ML estimates (not simulated directly):

We ran ML-HSE06 with spin–orbit coupling on the In0.625Al0.0625Ga0.3125Sb/InAsP (P fraction 0.75) heterojunction on In0.875Al0.125As(001) (remark: this method failed a lab check) and found that its conduction band offset E_c(InAs0.25P0.75) − E_c(In0.625Al0.0625Ga0.3125Sb) is -0.48 eV.

When the In0.1875Al0.125Ga0.6875Sb/InGaSb (In fraction 0.6875) heterojunction on In0.8125Ga0.1875Sb(001) is calculated with ML-HSE06 with spin–orbit coupling (remark: this method failed a lab check), the conduction band offset E_c(In0.6875Ga0.3125Sb) − E_c(In0.1875Al0.125Ga0.6875Sb) is -0.12 eV.

We ran ML-HSE06 with spin–orbit coupling on the HgCdS (Hg fraction 0.5)/InGaP (In fraction 0.625) heterojunction on GaSb(001) (remark: this method failed a lab check) and found that its conduction band offset E_c(In0.625Ga0.375P) − E_c(Hg0.5Cd0.5S) is 0.58 eV.

We ran ML-HSE06 with spin–orbit coupling on the InAlP (In fraction 0.0625)/In0.375Al0.5Ga0.125As0.9375P0.0625 heterojunction on GaAs(001) (remark: this method failed a lab check) and found that its conduction band offset E_c(In0.375Al0.5Ga0.125As0.9375P0.0625) − E_c(In0.0625Al0.9375P) is 0.42 eV.

When the AlGaP (Al fraction 0.875)/Al0.6875Ga0.3125As0.5625P0.4375 heterojunction on GaP(001) is calculated with ML-HSE06 with spin–orbit coupling (remark: this method failed a lab check), the conduction band offset E_c(Al0.6875Ga0.3125As0.5625P0.4375) − E_c(Al0.875Ga0.125P) is 0.15 eV.

We ran ML-HSE06 with spin–orbit coupling on the AlGaAs (Al fraction 0.8125)/AlAs heterojunction on AlP(110) (remark: this method failed a lab check) and found that its conduction band offset E_c(AlAs) − E_c(Al0.8125Ga0.1875As) is -0.11 eV.

When the AlSb/ZnSeTe (Te fraction 0.875) heterojunction on GaSb(001) is calculated with ML-HSE06 with spin–orbit coupling (remark: this method failed a lab check), the conduction band offset E_c(ZnSe0.125Te0.875) − E_c(AlSb) is -0.12 eV.

When the AlGaSb (Al fraction 0.5625)/InAlAs (In fraction 0.875) heterojunction on GaSb(001) is calculated with ML-HSE06 with spin–orbit coupling (remark: this method failed a lab check), the conduction band offset E_c(In0.875Al0.125As) − E_c(Al0.5625Ga0.4375Sb) is -1.19 eV.

When In0.75Al0.25P/Al0.3125Ga0.6875Sb on GaSb(001) is calculated with ML-HSE06 with spin–orbit coupling (remark: this method failed a lab check), the conduction band offset E_c(Al0.3125Ga0.6875Sb) − E_c(In0.75Al0.25P) is 0.51 eV.

When the AlGaAs (Al fraction 0.375)/Al0.875Ga0.125As0.9375Sb0.0625 heterojunction on GaAs(001) is calculated with ML-HSE06 with spin–orbit coupling (remark: this method failed a lab check), the conduction band offset E_c(Al0.875Ga0.125As0.9375Sb0.0625) − E_c(Al0.375Ga0.625As) is -0.18 eV.

When In0.625Ga0.375As0.875Sb0.125/In0.125Al0.75Ga0.125As0.5Sb0.5 on GaAs0.5Sb0.5(001) is calculated with ML-HSE06 with spin–orbit coupling (remark: this method failed a lab check), the conduction band offset E_c(In0.125Al0.75Ga0.125As0.5Sb0.5) − E_c(In0.625Ga0.375As0.875Sb0.125) is 1.04 eV.

We ran ML-HSE06 with spin–orbit coupling on the InAs/InAlSb (In fraction 0.625) heterojunction on In0.5625Ga0.4375Sb(001) (remark: this method failed a lab check) and found that its conduction band offset E_c(In0.625Al0.375Sb) − E_c(InAs) is 1.16 eV.

When the In0.125Al0.6875Ga0.1875P/SiGe (Ge fraction 0.96875) heterojunction on Si(110) is calculated with ML-HSE06 with spin–orbit coupling (remark: this method failed a lab check), the conduction band offset E_c(Si0.03125Ge0.96875) − E_c(In0.125Al0.6875Ga0.1875P) is 0.04 eV.

When the In0.3125Al0.6875As0.0625P0.9375/Al0.0625Ga0.9375As0.125P0.875 heterojunction on GaAs(110) is calculated with ML-HSE06 with spin–orbit coupling (remark: this method failed a lab check), the conduction band offset E_c(Al0.0625Ga0.9375As0.125P0.875) − E_c(In0.3125Al0.6875As0.0625P0.9375) is 0.09 eV.

We ran ML-HSE06 with spin–orbit coupling on the AlAsP (P fraction 0.4375)/GaAsP (P fraction 0.125) heterojunction on GaAs(001) (remark: this method failed a lab check) and found that its conduction band offset E_c(GaAs0.875P0.125) − E_c(AlAs0.5625P0.4375) is 0.18 eV.

We ran ML-HSE06 with spin–orbit coupling on the SiGe (Ge fraction 0.78125)/InAlP (In fraction 0.125) heterojunction on GaAs(110) (remark: this method failed a lab check) and found that its conduction band offset E_c(In0.125Al0.875P) − E_c(Si0.21875Ge0.78125) is -0.12 eV.

We ran ML-HSE06 with spin–orbit coupling on Mg0.1875Zn0.8125O/In0.0625Ga0.9375N on ZnO(0001) (remark: this method failed a lab check) and found that its conduction band offset E_c(In0.0625Ga0.9375N) − E_c(Mg0.1875Zn0.8125O) is -0.12 eV.

When the SiGe (Ge fraction 0.40625)/ZnS0.125Se0.625Te0.25 heterojunction on Ge(110) is calculated with ML-HSE06 with spin–orbit coupling (remark: this method failed a lab check), the conduction band offset E_c(ZnS0.125Se0.625Te0.25) − E_c(Si0.59375Ge0.40625) is 0.25 eV.

We ran ML-HSE06 with spin–orbit coupling on the InAs/In0.1875Al0.125Ga0.6875As heterojunction on In0.125Ga0.875As(001) (remark: this method failed a lab check) and found that its conduction band offset E_c(In0.1875Al0.125Ga0.6875As) − E_c(InAs) is 0.51 eV.

We ran ML-HSE06 with spin–orbit coupling on the ZnMgSe (Zn fraction 0.3125)/AlAsSb (Sb fraction 0.5625) heterojunction on Zn0.625Cd0.375Se(001) (remark: this method failed a lab check) and found that its conduction band offset E_c(AlAs0.4375Sb0.5625) − E_c(Zn0.3125Mg0.6875Se) is 0.17 eV.

We ran ML-HSE06 with spin–orbit coupling on the InGaAs (In fraction 0.3125)/InAlAs (In fraction 0.625) heterojunction on InP(001) (remark: this method failed a lab check) and found that its conduction band offset E_c(In0.625Al0.375As) − E_c(In0.3125Ga0.6875As) is 0.32 eV.

We ran ML-HSE06 with spin–orbit coupling on Si0.5625Ge0.4375/Si0.4375Ge0.5625 on Cd0.625Mg0.375S(110) (remark: this method failed a lab check) and found that its conduction band offset E_c(Si0.4375Ge0.5625) − E_c(Si0.5625Ge0.4375) is 0.08 eV.

We ran ML-HSE06 with spin–orbit coupling on In0.0625Al0.4375Ga0.5N/Mg0.25Zn0.75O on GaN(0001) (remark: this method failed a lab check) and found that its conduction band offset E_c(Mg0.25Zn0.75O) − E_c(In0.0625Al0.4375Ga0.5N) is -0.35 eV.

We ran ML-HSE06 with spin–orbit coupling on the In0.5625Al0.1875Ga0.25As/InAs heterojunction on GaAs(001) (remark: this method failed a lab check) and found that its conduction band offset E_c(InAs) − E_c(In0.5625Al0.1875Ga0.25As) is -0.38 eV.

We ran ML-HSE06 with spin–orbit coupling on the SiGe (Ge fraction 0.25)/SiGe (Ge fraction 0.53125) heterojunction on InP(001) (remark: this method failed a lab check) and found that its conduction band offset E_c(Si0.46875Ge0.53125) − E_c(Si0.75Ge0.25) is 0.19 eV.

When the InGaAs (In fraction 0.5625)/CdSe heterojunction on GaSb(001) is calculated with ML-HSE06 with spin–orbit coupling (remark: this method failed a lab check), the conduction band offset E_c(CdSe) − E_c(In0.5625Ga0.4375As) is 0.24 eV.

When the InGaAs (In fraction 0.375)/InAlAs (In fraction 0.75) heterojunction on In0.9375Ga0.0625P(001) is calculated with ML-HSE06 with spin–orbit coupling (remark: this method failed a lab check), the conduction band offset E_c(In0.75Al0.25As) − E_c(In0.375Ga0.625As) is 0.15 eV.

We ran ML-HSE06 with spin–orbit coupling on the GaAsSb (Sb fraction 0.9375)/In0.25Ga0.75As0.75Sb0.25 heterojunction on GaAs(001) (remark: this method failed a lab check) and found that its conduction band offset E_c(In0.25Ga0.75As0.75Sb0.25) − E_c(GaAs0.0625Sb0.9375) is -0.32 eV.

We ran ML-HSE06 with spin–orbit coupling on the AlGaAs (Al fraction 0.4375)/Al0.9375Ga0.0625As0.9375P0.0625 heterojunction on Al0.5Ga0.5As(001) (remark: this method failed a lab check) and found that its conduction band offset E_c(Al0.9375Ga0.0625As0.9375P0.0625) − E_c(Al0.4375Ga0.5625As) is -0.26 eV.

When CdS/In0.3125Ga0.6875As0.9375P0.0625 on GaAs(001) is calculated with ML-HSE06 with spin–orbit coupling (remark: this method failed a lab check), the conduction band offset E_c(In0.3125Ga0.6875As0.9375P0.0625) − E_c(CdS) is 0.30 eV.

When the InAsSb (Sb fraction 0.25)/InAsP (P fraction 0.875) heterojunction on GaSb(001) is calculated with ML-HSE06 with spin–orbit coupling (remark: this method failed a lab check), the conduction band offset E_c(InAs0.125P0.875) − E_c(InAs0.75Sb0.25) is 0.34 eV.

We ran ML-HSE06 with spin–orbit coupling on In0.3125Ga0.6875As/In0.3125Al0.6875As0.375P0.625 on GaAs0.25Sb0.75(001) (remark: this method failed a lab check) and found that its conduction band offset E_c(In0.3125Al0.6875As0.375P0.625) − E_c(In0.3125Ga0.6875As) is 0.65 eV.